Machine-learning estimates, not calculations

[ML-HSE06] monoclinic ZrO₂ (space group P2₁/c, No. 14), copper substitutional on zirconium adjacent to lithium in an interstitial position: binding energy for (Cu_Zr–Liᵢ)[2−] from Cu_Zr[3−] + Liᵢ[+] (isolated defects minus complex) = 1.72 eV
[estimated HSE06] zinc-blende ZnS, phosphorus substitutional on zinc adjacent to cobalt in an interstitial position: binding energy for (P_Zn–Coᵢ)[0] from P_Zn[−] + Coᵢ[+] (isolated defects minus complex) = 1.35 eV
[surrogate HSE06] BN (space group F-43m), Zn on B's site next to a vacancy of N: binding energy for neutral defects (isolated defects minus complex) = 6.82 eV
[surrogate HSE06] monoclinic Ga₂O₃, nitrogen substitutional on oxygen adjacent to a tin substitutional on gallium: binding energy for n-type limit, EF = Ec (isolated defects minus complex) = 0.77 eV
[estimated HSE06] ZB GaAs, molybdenum substitutional on gallium adjacent to a tellurium substitutional on arsenic: binding energy for p-type limit, EF = Ev (isolated defects minus complex) = -0.4 eV
[ML-predicted HSE06] beta-SiC, carbon-site vacancy adjacent to lithium in an interstitial position: binding energy for (V_C–Liᵢ)[+] from V_C[0] + Liᵢ[+] (isolated defects minus complex) = 1.06 eV
[ML-HSE06] ZB InP, hafnium substitutional on indium adjacent to a selenium substitutional on phosphorus: binding energy for (Hf_In–Se_P)[0] from Hf_In[+] + Se_P[+] + 2 e⁻ (isolated defects minus complex) = -0.42 eV
[ML-HSE06] cubic Sc₂O₃ (space group Ia3̄, No. 206), cadmium substitutional on scandium adjacent to an indium substitutional on scandium: binding energy for n-type limit, EF = Ec (isolated defects minus complex) = -0.34 eV
[ML-HSE06] 2H-MoS₂, lanthanum substitutional on molybdenum adjacent to a titanium substitutional on molybdenum: binding energy for (La_Mo–Ti_Mo)[2−] from La_Mo[−] + Ti_Mo[−] (isolated defects minus complex) = -0.02 eV
[ML-HSE06] zinc-blende SiGe, bismuth substitutional on germanium adjacent to oxygen in an interstitial position, ordered alloy phase: binding energy for (Bi_Ge–Oᵢ)[+] from Bi_Ge[+] + Oᵢ[0] (isolated defects minus complex) = 0.03 eV
[ML-estimated HSE06] bixbyite In2O3 (space group Ia-3), Ca on In's site next to interstitial H: binding energy for (Ca_In–Hᵢ)[0] from Ca_In[−] + Hᵢ[+] (isolated defects minus complex) = 0.74 eV
[ML-predicted HSE06] sinoite (Si₂N₂O), carbon substitutional on silicon adjacent to copper in an interstitial position: binding energy for p-type limit, EF = Ev (isolated defects minus complex) = 0.29 eV
[ML-estimated HSE06] anatase TiO₂ (space group I4₁/amd, No. 141), silver substitutional on titanium adjacent to a boron substitutional on titanium: binding energy for neutral defects (isolated defects minus complex) = 1.14 eV
[ML-estimated HSE06] wurtzite AlN (space group P6₃mc, No. 186), hafnium substitutional on aluminum adjacent to potassium in an interstitial position: binding energy for (Hf_Al–Kᵢ)[+] from Hf_Al[0] + Kᵢ[+] (isolated defects minus complex) = 0.42 eV
[ML-HSE06] diamond cubic Si, cobalt in an interstitial position adjacent to iron in an interstitial position: binding energy for EF = Ev + Eg/2 (isolated defects minus complex) = 0.12 eV
[surrogate HSE06] HfZrO₄ (space group Pc, No. 7), germanium substitutional on hafnium adjacent to antisite hafnium on the oxygen sublattice, ordered alloy phase: binding energy for (Ge_Hf–Hf_O)[2+] from Ge_Hf[0] + Hf_O[2+] (isolated defects minus complex) = 2.74 eV